Estimated by a model fitted to DFT

ML-r²SCAN+rVV10 gives P63/mmc C(0001) on I4/mmm In(110) a work of separation of 0.3 J/m². ML-r²SCAN+rVV10 predicts that the ZrO2-terminated cubic perovskite-type BaZrO$_{3}$ (001)/Ca (001) interface (remark: this method failed a lab check: a work of adhesion's change between two substrates) has a work of separation of 1 J/m². ML-r²SCAN+rVV10 gives the LaSb (100)/Sr$_{2}$Nb$_{5}$O$_{9}$ (001) interface a work of separation of 0.8 J/m². ML-r²SCAN+rVV10 gives the MoB$_{2}$ (10$\bar{1}$4)/MgBe$_{2}$N$_{2}$ (0001) interface (remark: this method failed a lab check: work of separation) a work of separation of 1.3 J/m². ML-r²SCAN+rVV10 gives the RbSmO$_{2}$ (10$\bar{1}$4)/Sc$_{2}$S$_{3}$ (001) interface a work of separation of 0.9 J/m². ML-r²SCAN+rVV10 predicts that Cmcm Pd3S(111) on I4/mmm TiH2(101) has a work of separation of 2.6 J/m². ML-r²SCAN+rVV10 gives the RuO$_{2}$ (100)/PbI$_{2}$ (0001) interface (remark: this method failed a lab check: work of separation) a work of separation of 0.3 J/m². ML-r²SCAN+rVV10 predicts that P63/mmc Nb2GaC(0001) on R-3 MgPSe3(0001) (remark: this method failed a lab check: work of separation) has a work of separation of 3.5 J/m². ML-r²SCAN+rVV10 predicts that the HfTe$_{3}$ (001)/ZnIn$_{2}$Se$_{4}$ (100) interface (remark: this method failed a lab check: work of separation) has a work of separation of 0.2 J/m². ML-r²SCAN+rVV10 predicts that the LiH (100)/ScNiSb (110) interface has a work of separation of 0.7 J/m². ML-r²SCAN+rVV10 gives the Nb$_{3}$Te (100)/rhombohedral LaAlO$_{3}$ (01$\bar{1}$2) interface (remark: this method failed a lab check: work of separation) a work of separation of 2.3 J/m². ML-r²SCAN+rVV10 predicts that the ScAlN$_{2}$ (010) [wurtzite (10-10)]/BaMgF$_{4}$ (010) interface has a work of separation of 0.9 J/m². ML-r²SCAN+rVV10 gives P-6m2 MoP(10-11) on P4/mcc NbTe4(100) a work of separation of 1.4 J/m². ML-r²SCAN+rVV10 predicts that the RbTbSe$_{2}$ (0001)/Ba$_{2}$ZrS$_{4}$ (001) interface has a work of separation of 0.3 J/m². ML-r²SCAN+rVV10 predicts that the SrRuO$_{3}$ (010)/YRh$_{2}$ (100) interface has a work of separation of 3.5 J/m². ML-r²SCAN+rVV10 gives the HfC (100)/NiSi$_{2}$ (111) interface a work of separation of 2.5 J/m². ML-r²SCAN+rVV10 gives the TiRe (111)/YAg (111) interface a work of separation of 3.5 J/m². ML-r²SCAN+rVV10 predicts that the SrHg (110)/YScO$_{3}$ (100) interface (remark: this method failed a lab check: work of separation) has a work of separation of 1.3 J/m². ML-r²SCAN+rVV10 predicts that the WTe2(001)/Rb2PtCl6(110) interface (remark: this method failed a lab check: work of separation) has a work of separation of 0.2 J/m². ML-r²SCAN+rVV10 predicts that the andalusite-type Al$_{2}$SiO$_{5}$ (001)/Al (001) interface (remark: this method failed a lab check: a work of adhesion's change between two substrates) has a work of separation of 0.8 J/m². ML-r²SCAN+rVV10 predicts that Fm-3m HgPo(100) on Fm-3m YH2(111) has a work of separation of 1.9 J/m². ML-r²SCAN+rVV10 gives the AuZn (100)/Ag$_{2}$O (100) interface (remark: this method failed a lab check: work of separation) a work of separation of 2.8 J/m². ML-r²SCAN+rVV10 gives the LaZn (110)/Sr (10$\bar{1}$0) interface a work of separation of 1.1 J/m². ML-r²SCAN+rVV10 gives the HoHg (110)/rhombohedral LaAlO$_{3}$ (10$\bar{1}$4) interface (remark: this method failed a lab check: work of separation) a work of separation of 2.1 J/m².